Surrogate-model predictions for materials that may not exist:

## CdIn2O4 [Fd-3m, cubic], calculated at 300 K
ML-r2SCAN results
lattice thermal conductivity without isotope scattering: 17.4 W m-1 K-1

## Ba2HgTe3 [Pnma, orthorhombic], temperature: 300
ML-r2SCAN+rVV10 results
isotropic average of the lattice thermal conductivity tensor at 300 K without isotopic disorder (phonon Boltzmann equation, r2SCAN meta-GGA): 0.64 W m-1 K-1

## Rb3Mo2Br9 [P63/mmc], at 300 K
ML-r2SCAN+U+rVV10 results
lattice thermal conductivity without isotope scattering: 0.35 W m-1 K-1

## NaPt2S3 [R-3m], at 300 K
ML-r2SCAN results
lattice thermal conductivity without isotope scattering: 4.6 W m-1 K-1

## CaLa2Te4 [R3, rhombohedral], calculated at 300 K
ML-r2SCAN+rVV10 results
lattice thermal conductivity without isotope scattering: 1.07 W m-1 K-1

## RaCa3S4 [P-1], at 300 K
ML-r2SCAN+rVV10 results
lattice thermal conductivity without isotope scattering: 3.3 W m-1 K-1

## K2SrCr2O8 [R-3m], at 300 K
ML-r2SCAN results
lattice thermal conductivity without isotope scattering: 0.83 W m-1 K-1

## B2OS2 [P-1, triclinic], calculated at 300 K
ML-r2SCAN+rVV10 results
lattice thermal conductivity without isotope scattering: 15.7 W m-1 K-1

## Nb2Pt3S8 [I4/mmm, tetragonal], calculated at 300 K
ML-r2SCAN results
lattice thermal conductivity without isotope scattering: 15.8 W m-1 K-1

## Cd6Mg7S10Te3 [P21/c, monoclinic], temperature: 300
ML-r2SCAN+rVV10 results
isotropic average of the lattice thermal conductivity tensor at 300 K without isotopic disorder (phonon Boltzmann equation, r2SCAN meta-GGA): 2.62 W m-1 K-1

## AgAsMoS [P63mc, hexagonal], calculated at 300 K
ML-r2SCAN+rVV10 results
lattice thermal conductivity without isotope scattering: 7.4 W m-1 K-1

## Na3Mn4InO3F10 [Cmcm], at 300 K
ML-r2SCAN+U results
lattice thermal conductivity without isotope scattering: 2.16 W m-1 K-1

## Cs2Na4Hf3Te6Se3 [Pmn21]
ML-r2SCAN results
isotropic average of the lattice thermal conductivity tensor at 300 K without isotopic disorder (phonon Boltzmann equation, r2SCAN meta-GGA): 0.40 W m-1 K-1

## N2SeZr2 [Immm, orthorhombic]
ML-r2SCAN+rVV10 results
isotropic average of the lattice thermal conductivity tensor at 300 K without isotopic disorder (phonon Boltzmann equation, r2SCAN meta-GGA): 13.5 W m-1 K-1

## AsCeClO4 [C2/m, monoclinic]
ML-r2SCAN results
isotropic average of the lattice thermal conductivity tensor at 300 K without isotopic disorder (phonon Boltzmann equation, r2SCAN meta-GGA): 2.58 W m-1 K-1

## CuMoO4 [C2/m], temperature: 300
ML-r2SCAN results
isotropic average of the lattice thermal conductivity tensor at 300 K without isotopic disorder (phonon Boltzmann equation, r2SCAN meta-GGA): 2.99 W m-1 K-1

## CaK2Se4SrTeTi [Cmcm, orthorhombic], calculated at 300 K
ML-r2SCAN results
lattice thermal conductivity without isotope scattering: 0.82 W m-1 K-1

## O7Si2V2 [P-1, triclinic], calculated at 300 K
ML-r2SCAN+U results
lattice thermal conductivity without isotope scattering: 6.4 W m-1 K-1

## SSeF [P-1], at 300 K
ML-r2SCAN+rVV10 results
lattice thermal conductivity without isotope scattering: 2.18 W m-1 K-1

## BiO7Sm3 [Cmcm, orthorhombic], calculated at 300 K
ML-r2SCAN results
lattice thermal conductivity without isotope scattering: 2.72 W m-1 K-1

## BeGeIn2N4 [I-42m], temperature: 300
ML-r2SCAN results
isotropic average of the lattice thermal conductivity tensor at 300 K without isotopic disorder (phonon Boltzmann equation, r2SCAN meta-GGA): 30.0 W m-1 K-1

## AcFe2O5Ra [P4/mmm, tetragonal], temperature: 300
ML-r2SCAN results
isotropic average of the lattice thermal conductivity tensor at 300 K without isotopic disorder (phonon Boltzmann equation, r2SCAN meta-GGA): 4.7 W m-1 K-1

## SrCa4CuSeSO12 [Fm-3m], at 300 K
ML-r2SCAN results
lattice thermal conductivity without isotope scattering: 3.00 W m-1 K-1

## AgBiMo4O14 [I4, tetragonal]
ML-r2SCAN results
isotropic average of the lattice thermal conductivity tensor at 300 K without isotopic disorder (phonon Boltzmann equation, r2SCAN meta-GGA): 0.80 W m-1 K-1